Approximate values from a learned model for known or invented materials (not first-principles results).

We ran an ML model of a learned potential on melt-quenched amorphous Ga<sub>11</sub>Sn<sub>6</sub>S<sub>83</sub> and found that its ρ is 2.57 g/cc.

When GeN (P6<sub>3</sub>/mmc) is calculated with ML-r²SCAN+rVV10, the m<sub>h</sub> is 0.47 m_e.

When the (11-22) Lu<sub>2</sub>Mg<sub>17</sub>TiGaFe surface (P3m1) is calculated with ML-r²SCAN, the E<sub>surf</sub> is 0.89 J/m2.

We ran ML-HSE06 on melt-quenched amorphous 63.7MgO–17.2Al<sub>2</sub>O<sub>3</sub>–10.2Ta<sub>2</sub>O<sub>5</sub>–8.9SiO<sub>2</sub> (mol%) (remark: a learned potential made the glass) and found that its estimated bandgap with tail states is 5.12 eV.

We ran ML-r²SCAN on a neutral silicon vacancy defect in Sc<sub>4</sub>SiS<sub>2</sub> (Cmmm) (in the silicon-rich limit) and found that its E<sub>form</sub> is 2.63 eV.

We ran ML-r²SCAN on the (010) Mg(O<sub>3</sub>)Cl surface (P2<sub>1</sub>/m) (from the bulk band edges) and found that its ionization potential is 7.22 eV.

We ran ML-r²SCAN+rVV10 with HSE06 band edges on MoSSe monolayer (S side down)/Sn(101) (remark: this method failed a lab check) and found that its n-type Schottky barrier is 0.38 eV.

We ran ML-r²SCAN on CaTe4Pd3Rh4O8 (P21/m) and found that its Drude plasma frequency is 1.84 eV.

We ran ML-r²SCAN on K<sub>2</sub>LiAlH<sub>6</sub> (R-3m) and found that its static dielectric constant ε<sub>0</sub> is 7.7.

When migration of the titanium vacancy in titanium (Ti) (P6<sub>3</sub>/mmc) (path: the easiest) is calculated with ML-r²SCAN on a learned potential's paths, the migration barrier is 0.54 eV.

When a dilute Y impurity in body-centered cubic niobium is calculated with ML-r²SCAN, the enthalpy of dissolution of the solute from its elemental form is 1.49 eV.

When PuVSb<sub>2</sub>As (Pmn2<sub>1</sub>) is calculated with ML-r²SCAN, the direction-averaged coefficient of linear thermal expansion (CLTE) at 300 K is 12.7 ppm/K.